Surrogate-model predictions

- copper dialuminide (110) on top of dysprosium dihydride (111): estimated r2SCAN+rVV10 work of separation 1.81 J/m²
- Ti6Ge5(011) on top of diyttrium carbide (0001): estimated r2SCAN+rVV10 work of separation 2.43 J/m²
- Ca3BN3(110) on top of SrCaGe(001): estimated r2SCAN+rVV10 work of separation 1.25 J/m²
- HfSiS(001) on top of scandium aluminate (001): estimated r2SCAN+rVV10 (remark: this method failed a lab check: work of separation) work of separation 0.64 J/m²
- I4/m Nb5Te4(110) on I4/mcm W5Si3(101): estimated r2SCAN+rVV10 work of separation 1.85 J/m²
- titanium disilicide (010) (Fddd) on top of terbium nitride (100): estimated r2SCAN+rVV10 (remark: this method failed a lab check: work of separation) work of separation 1.85 J/m²
- Ta4AlC3(0001) on top of TiTc(100): estimated r2SCAN+rVV10 work of separation 5.34 J/m²
- cerium(111)/V-terminated trivanadium silicide (001): estimated r2SCAN+rVV10 (remark: this method has passed no lab check, and failed one on pairs that react) work of separation 3.17 J/m²
- Os(0001) on YSi(010) (CrB structure): estimated r2SCAN+rVV10 (remark: this method has passed no lab check, and failed one on pairs that react) work of separation 3 J/m²
- calcium hexafluoroplatinate (01-12) on top of magnesium cyanamide (01-12): estimated r2SCAN+rVV10 work of separation 0.57 J/m²
- Co2MnAl(100) on top of silver gallium sulfide (101): estimated r2SCAN+rVV10 (remark: this method failed a lab check: work of separation) work of separation 2.12 J/m²
- I4/m Ti5Se4(110) on Fm-3m Co2MnSi(111): estimated r2SCAN+rVV10 work of separation 2.33 J/m²
- cubic zinc sulfide (110) on top of sodium magnesium fluoride (001): estimated r2SCAN+rVV10 work of separation 0.74 J/m²
- Ce(001) on W-ended WC(0001) (tungsten carbide structure): estimated r2SCAN+rVV10 (remark: this method has passed no lab check, and failed one on pairs that react) work of separation 3.45 J/m²
- P-3m1 Ti2O(01-11) on Cmcm KCuO2(010): estimated r2SCAN+rVV10 (remark: this method failed a lab check: work of separation) work of separation 4.6 J/m²
- P4/mmm FePt(100) on Fm-3m Co2MnAl(100): estimated r2SCAN+rVV10 work of separation 5.22 J/m²
- Pnma ScAlO3(001) on Cmcm TlI(010): estimated r2SCAN+rVV10 work of separation 0.52 J/m²
- Pt2Ge(10-11) on top of LiGa(110): estimated r2SCAN+rVV10 work of separation 2.64 J/m²
- strontium hafnate (101) on top of AgIn5Se8(001): estimated r2SCAN+rVV10 work of separation 0.69 J/m²
- copper(111) on top of YbIn(100): estimated r2SCAN+rVV10 work of separation 2.46 J/m²
- vanadium(111) on top of ruthenium aluminide (110): estimated r2SCAN+rVV10 work of separation 4.44 J/m²
- ScNi2(111) on top of Hf2Ge(101): estimated r2SCAN+rVV10 work of separation 3.79 J/m²
- tin dioxide (100) on top of rubidium azide (100): estimated r2SCAN+rVV10 work of separation 0.4 J/m²
- antimony(0001)/Si-terminated trivanadium silicide (111): estimated r2SCAN+rVV10 (remark: this method has passed no lab check, and failed one on pairs that react) work of separation 1.52 J/m²
- silver sulfate (011) on top of cesium lead fluoride (110): estimated r2SCAN+rVV10 work of separation 0.54 J/m²
- scandium trialuminide (111) on top of antimony(0001): estimated r2SCAN+rVV10 work of separation 0.89 J/m²
- R-3m RbLaO2(10-14) on Fm-3m NaH(100): estimated r2SCAN+rVV10 work of separation 0.36 J/m²
- Ti5Si4(101) on top of CaZnF4(101): estimated r2SCAN+rVV10 (remark: this method failed a lab check: work of separation) work of separation 1.64 J/m²
- iron(II,III) oxide (100) on top of BaCu2O2(001): estimated r2SCAN+rVV10 (remark: this method failed a lab check: work of separation) work of separation 1.52 J/m²
- Sr2PdO3(001) on top of CaAgAs(0001): estimated r2SCAN+rVV10 work of separation 0.8 J/m²
- Pm-3n Nb3Pt(100) on Pm-3m FeNi3(100): estimated r2SCAN+rVV10 work of separation 5.05 J/m²
- I4/mmm In(110) on C2/c GdNbO4(010): estimated r2SCAN+rVV10 (remark: this method failed a lab check: work of separation) work of separation 0.38 J/m²